Estimates for ideal, clean interfaces

Fm-3m YH2(111) on C2/c Nb2O5(001) | ML-r2SCAN+rVV10 (remark: this method failed a lab check: work of separation) | work of separation: 1.66 J/m²
P63/mmc Cd(10-11) on I4/mmm La2O2Te(103) | ML-r2SCAN+rVV10 (remark: this method failed a lab check: work of separation) | work of separation: 0.7 J/m²